- Pm-3m LaPd3(100) on Pnma NdScO3(100): ML-r2SCAN+rVV10 (remark: this method failed a lab check) work of separation 1.8 J/m²
- PdGe on N-terminated diamond(001): ML-r2SCAN with HSE06 band edges (remark: this method failed a lab check) electron barrier 3.3 eV
- amorphous Zr-doped Ta2O5 (22 cation % Zr): ML-r2SCAN meta-GGA (remark: a learned potential made the glass) static dielectric constant 20
- Ba4In2Se2S5 (P4/mbm, tetragonal), at 300 K: ML-r2SCAN+rVV10 isotopically pure lattice thermal conductivity 1.3 W/(m K)
- ZrBi on InGaAs2(110): ML-r2SCAN meta-GGA interface energy 0.1 J/m²
- Li2Ti6Al (P42/mnm, tetragonal), (211)-oriented surface: ML-r2SCAN meta-GGA work function 3.6 eV
- Ra2GdTaO6 (Fm-3m, cubic): ML-r2SCAN meta-GGA shear modulus 81 GPa
- R-3m PtCoO2 (0001) on top of I4/mmm MoSi2 (110): ML-r2SCAN+rVV10 (remark: this method failed a lab check) work of separation 6.0 J/m²
- YCuO3 (P-4m2, tetragonal), Se replacing O (Se_O): ML-HSE06 hybrid DFT (remark: further charges may be stable) transition level above valence band (+1/0) 1.1 eV
- Cu3Mn3Te8 (R-3m, rhombohedral): ML-r2SCAN meta-GGA bulk modulus 56 GPa
- InGaTe2 (Pbca, orthorhombic): ML-r2SCAN+rVV10 mean electron mass 0.4 electron masses
- film of TiNi2Ga on InAlP2 (001): ML-r2SCAN meta-GGA interface energy 0.3 J/m²